Estimates, from a fitted model

For each compound: ML-estimated band gap [eV]; ML-estimated ion-clamped dielectric constant
Ba3Sb2Se7 | 1.42, 7.6
Rb(NiH3)NiH2 | 2.12, 4.90
Ho(InS2)3 | 1.19, 7.6
K0.95Ag0.05Ga2BO5 | 4.51, 2.64
C2/c Ru0.1Fe0.9P4 | 0.27, 17.1
Te0.96S0.04 | 0.41, 24.0
Al4Co5Se10 | 1.14, 8.6
YSiSe3 | 2.10, 6.6
K4Mg2Sb2Te7 | 1.35, 6.8
Zn2.2Hg0.8N2 | 1.09, 8.9
Cs2NaNbSe4 | 2.44, 4.08
SbBr0.85I0.15O2F6 | 3.65, 2.50
scandium tantalate (ScTaO4) (I41/amd) | 5.10, 4.49
Y1.8Sc0.2O2Se | 3.38, 4.99
Ag2TeSe3 | 1.21, 9.5
CdAg2I4 | 3.06, 4.31
TlAsS0.01Se1.99 | 1.33, 11.0
Ge0.05Si0.95O2 | 8.18, 2.36
Bi0.48La0.48FeO3 | 2.03, 6.2
NaInS0.4Se1.6 | 2.63, 6.0
Y1.5Co0.5Na0.3O2.92 | 2.93, 3.89
Mg0.7Mn0.3GeN2 | 3.15, 4.58
ZnHg3Se2Cl3.6Br0.4 | 2.31, 4.59
BaHf0.97Cr0.03O3 | 4.62, 4.28